Estimates, from a fitted model

# ML-estimated electron affinity [eV]; ML-estimated average atomic volume [Å³]; ML-estimated shear modulus [GPa]; ML-estimated Debye characteristic temperature [K]; ML-estimated band gap [electron-volts]
PtCu₂GeS₄, 4.83 18.53 33 300 1.4
SrAg₂SnS₄, 4.27 23.6 16 200 1.6
Rb0.31Li0.69F, -0.92 13.18 23 390 11.2
Mg₄ZnGe₂S₉, 3.60 20.3 30 360 3.2
H₈AgC₂S₂BrN₄, 2.89 12.60 5.6 210 3.7
Zn₂Ge₃Se₅, 4.14 23.7 20 220 1.5
Sc₂Se₃, 4.13 23.9 34 300 1.5
ordered In₀.₅Al₀.₅Sb, 3.89 31.2 26 240 1.1
K₁.₇₂₈Rb₀.₀₇₂O (R-3m, rhombohedral), 0.72 22.2 13 270 2.6
InBN₂, 3.62 10.42 100 580 2.7
CdAg₃SnBiS₆, 4.32 22.4 17 200 1.3
Cs₂Si₃BeS₈, 1.78 25.8 12 230 4.3
CaAl₃F₁₁, 2.04 12.19 48 550 11.7
Ba2Y2Te5, 3.24 36.4 20 180 1.6
TbH₃ (R-3, rhombohedral), 3.21 9.81 52 420 2.5
Cs₀.₀₃K₀.₉₇Br, 0.78 36.5 7.5 170 7.2
Cs₀.₂Tl₀.₈Br, 2.44 36.0 6.6 110 3.2
Rh₀.₁Ru₀.₉S₁.₉, 4.59 14.75 120 530 1.2
Sn₂SbS₁.₅₂Te₀.₄₈F₃, 3.63 22.3 14 190 2.0
SrCaSiOs₂Se₈, 4.06 23.6 23 210 1.1
GaGeSe₂, 4.14 24.3 20 220 1.5
Al₀.₇B₀.₃N, 1.14 9.33 150 1000 5.9
HoSb₂H₁₃, 2.68 13.39 9 220 3.3
Ca₂NbN₃, 1.79 15.24 53 450 2.5